Approximate values from a learned model for known or invented materials (not calculations)

ML-DFT (r2SCAN) gives As$_{2}$LuNaO$_{7}$(0 2 1) surface (#5) (from the bulk band edges) a VBM depth below vacuum of 7.96 eV.
ML-DFT (r2SCAN) predicts that AgAl$_{3}$Ca$_{2}$Cu$_{4}$ (#115) has a Drude plasma frequency of 5.68 eV.
ML-hybrid DFT (HSE06) predicts that N on S's site in CaMgZn2C4S12 (Cmmm) (remark: further charges may be stable) has a (0/-) defect level above the top of the valence band of 0.93 eV.
ML-DFT (r2SCAN) gives the (10-10) surface of Sr5Ga5Sn (P-6m2) a work function of 2.65 eV.
ML-DFT (r2SCAN) gives glassy B$_{14}$Co$_{27}$Fe$_{59}$ (remark: a learned potential made the glass) an energy of formation from the elements of 0.04 eV atom⁻¹.
ML-DFT (r2SCAN) predicts that an YIr$_{2}$/CdZnTe$_{2}$(110) Schottky contact has an areal energy density of the interface of 0.43 J/m2.
ML-DFT (r2SCAN) gives CsNaO$_{3}$Sn (#63) an effective mass of electrons of 0.39 m₀.
ML-r2SCAN+rVV10 gives CoO$_{6}$P$_{2}$(0001) surface (#162) a specific surface energy of 1.08 J/m2.
ML-r2SCAN+rVV10 with HSE06 band edges predicts that the cubic BeTe(100)/cubic Cu$_{3}$TaS$_{4}$(110) interface has an E$_{v}$(film) - E$_{v}$(substrate) of 1.34 eV.
ML-DFT (r2SCAN) predicts that crystalline Cr$_{3}$Hf on a-ZrO$_{2}$ (remark: a learned potential made the glass; this method failed a lab check) has a WF_eff of 3.66 eV.
ML-DFT-LDA gives Rh$_{2}$Th$_{5}$($\bar{1}$ 1 1) surface (#2) a work function of 3.50 eV.
ML-DFT (r2SCAN) predicts that glassy Fe$_{70}$P$_{16}$Si$_{14}$ (remark: a learned potential made the glass) has an energy of formation from the elements of -0.15 eV atom⁻¹.
ML-DFT (r2SCAN) predicts that Ag$_{7}$Cu$_{3}$La$_{2}$Pd$_{6}$Sb$_{2}$ (#189) has a Drude plasma frequency of 3.53 eV.
ML-DFT (r2SCAN) gives the amorphous SiO$_{2}$/HfO$_{2}$ interface modified by an oxide layer of 75 at.% Sm and 25 at.% Bi on a cation basis (remark: a learned potential made the glass; this method failed a lab check; the HfO2 is largely crystalline) a ΔVt of -0.601 V.
ML-DFT (r2SCAN) gives Ac8Ge5Se (I-4) a Drude plasma frequency of 1.42 eV.
ML-r2SCAN+rVV10 with HSE06 band edges predicts that Te vacancy in Rb2Ag2SnTe4 (Fmm2) (in the growth that favours it most) (remark: further charges may be stable) has a formation energy for E$_{F}$ in the middle of the band gap of 1.17 eV.
ML-r2SCAN+rVV10 predicts that SiAlO$_{x}$N$_{y}$ glass (Si:Al = 52:48, O:N = 67:33) (remark: a learned potential made the glass) has a Young's modulus (Y) of 156 GPa.
ML-DFT (r2SCAN) predicts that Zn2W3O8 (R3m) (temperature: 300) has a mean κ$_{lat}$ at 300 K with no phonon–isotope scattering (r2SCAN phonon BTE) of 10.6 W/mK.
ML-hybrid DFT (HSE06) gives O$_{6}$PoTi$_{2}$(2 1 $\bar{1}$) surface (#5) (from the bulk band edges) a VBM depth below vacuum of 7.47 eV.
ML-r2SCAN+U gives BFe$_{2}$O$_{6}$Y (#36) (remark: without LO-TO splitting) an ω$_{max}$(Γ) of 1051 cm⁻¹.
ML-r2SCAN+rVV10 predicts that AlAsIn$_{2}$P$_{2}$ (#1) has a mean κ$_{lat}$ at 300 K with no phonon–isotope scattering (r2SCAN phonon BTE) of 22.5 W/mK.
ML-DFT (r2SCAN) predicts that CoNi$_{2}$Ta(1 0 1) surface (#139) has a specific surface energy of 2.95 J/m2.
ML-DFT (r2SCAN) gives crystalline HfW on a-HfO$_{2}$ (remark: a learned potential made the glass) an unrelaxed interfacial separation energy per unit area of 3.83 J/m2.
ML-DFT (r2SCAN) gives Y3Pd20Si6 (Fm-3m) a Drude plasma frequency of 3.00 eV.